Q: What does ML-r²SCAN give for AuZnF₆ (No. 14) (300 K)?
A: The volumetric heat capacity at constant volume is 2.69 MJ/(m³ K).

Q: What does ML-r²SCAN+U give for CaFe2F6 (P42/mnm) (at 300 K)?
A: The volumetric heat capacity at constant volume is 2.71 MJ/(m³ K).

Task: estimate the ML-r²SCAN result for AlLaCaO₄ (No. 62) (300 K).
Answer: volumetric heat capacity at constant volume 2.17 MJ/(m³ K)

Q: What does ML-r²SCAN+rVV10 give for InFeSi3Ag2Se5 (I-4) (at 300 K)?
A: The volumetric heat capacity at constant volume is 1.60 MJ/(m³ K).

Task: estimate the ML-r²SCAN+U result for Ni₄Co₃H₃O₁₁ (No. 1) (300 K).
Answer: volumetric heat capacity at constant volume 3.17 MJ/(m³ K)

Task: estimate the ML-r²SCAN result for H₂Zn₂Be₂Si₃O₁₁ (No. 74) (300 K).
Answer: volumetric heat capacity at constant volume 2.42 MJ/(m³ K)

Task: estimate the ML-r²SCAN result for CrBe₁₅O₁₆ (No. 8) (300 K).
Answer: volumetric heat capacity at constant volume 3.03 MJ/(m³ K)

Task: estimate the ML-r²SCAN result for SmLiS₂ (No. 166) (300 K).
Answer: volumetric heat capacity at constant volume 1.82 MJ/(m³ K)

Task: estimate the ML-r²SCAN result for Na2CuO2 (Immm) (at 300 K).
Answer: volumetric heat capacity at constant volume 2.75 MJ/(m³ K)

Q: What does ML-r²SCAN give for SrVO3F (Pnma) (at 300 K)?
A: The volumetric heat capacity at constant volume is 2.44 MJ/(m³ K).

Q: What does ML-r²SCAN give for Pd₈Na₇KF₄₀ (No. 41) (300 K)?
A: The volumetric heat capacity at constant volume is 2.52 MJ/(m³ K).

Q: What does ML-r²SCAN give for P₃Ir₃N₂O₉ (No. 14) (300 K)?
A: The volumetric heat capacity at constant volume is 2.23 MJ/(m³ K).

Task: estimate the ML-r²SCAN result for Fe2MgSn (Fm-3m) (at 300 K).
Answer: volumetric heat capacity at constant volume 2.56 MJ/(m³ K)

Task: estimate the ML-r²SCAN result for N₃P₄ (No. 128) (300 K).
Answer: volumetric heat capacity at constant volume 1.74 MJ/(m³ K)

Q: What does ML-r²SCAN give for Zr3O3N2 (Cmcm) (at 300 K)?
A: The volumetric heat capacity at constant volume is 2.21 MJ/(m³ K).

Q: What does ML-r²SCAN+U give for copper(II) tungstate (No. 5) (300 K)?
A: The volumetric heat capacity at constant volume is 2.58 MJ/(m³ K).

Task: estimate the ML-r²SCAN result for SbIrS (No. 14) (300 K).
Answer: volumetric heat capacity at constant volume 1.95 MJ/(m³ K)

Task: estimate the ML-r²SCAN result for CsInSe₂O₈ (No. 148) (300 K).
Answer: volumetric heat capacity at constant volume 1.79 MJ/(m³ K)

Task: estimate the ML-r²SCAN result for W₂Pr₂O₇ (No. 227) (300 K).
Answer: volumetric heat capacity at constant volume 2.48 MJ/(m³ K)

Task: estimate the ML-r²SCAN result for CdAlBaBSe₅ (No. 160) (300 K).
Answer: volumetric heat capacity at constant volume 1.47 MJ/(m³ K)

Q: What does ML-r²SCAN give for Fe₃VAl₂Sc (No. 43) (300 K)?
A: The volumetric heat capacity at constant volume is 2.61 MJ/(m³ K).

Task: estimate the ML-r²SCAN result for VNi₂KS₄ (No. 111) (300 K).
Answer: volumetric heat capacity at constant volume 1.65 MJ/(m³ K)

Task: estimate the ML-r²SCAN result for CuSr₂B₆O₁₂ (No. 148) (300 K).
Answer: volumetric heat capacity at constant volume 2.17 MJ/(m³ K)

Q: What does ML-r²SCAN give for Be₃MgO₄ (No. 31) (300 K)?
A: The volumetric heat capacity at constant volume is 2.97 MJ/(m³ K).